Estimated by a model fitted to DFT

CoSi₂(111)/Au(110) / ML-predicted r2SCAN+rVV10 / work of separation 2.45 J/m²
P63/mmc Zr3Al3C5(0001) on R-3m Sb(0001) / ML-predicted r2SCAN+rVV10 / work of separation 1.34 J/m²
LaH₂(110)/Pd₃Sn(111) / ML-predicted r2SCAN+rVV10 / work of separation 1.88 J/m²
ScPt₃(111)/AgBr(100) / ML-predicted r2SCAN+rVV10 (remark: this method failed a lab check: work of separation) / work of separation 1.36 J/m²
MgSiAs₂(001)/orthorhombic CsPbBr₃(010) / ML-predicted r2SCAN+rVV10 / work of separation 0.72 J/m²
Re(0001)/zabuyelite-structured Li₂CO₃(001) / ML-predicted r2SCAN+rVV10 (remark: this method failed a lab check: a work of adhesion's change between two substrates) / work of separation 0.42 J/m²
YB₂(101̄0)/HfSi₂(010) / ML-predicted r2SCAN+rVV10 / work of separation 4.01 J/m²
Ca₃WO₆(001)/KNiF₃(100) / ML-predicted r2SCAN+rVV10 / work of separation 2.08 J/m²